The ML-estimated Debye temperature θ_D characteristic of Ir2ZrFe20 is 480 K. The ML-estimated electrical resistivity characteristic of CeRhIn4.59Sn0.41 is 61 μΩ cm. The ML-estimated elastic constant C11 characteristic of NaZn3GaSe2S3 is 83 GPa. The ML-estimated E_g characteristic of NaGa3PbS6 is 2.79 eV.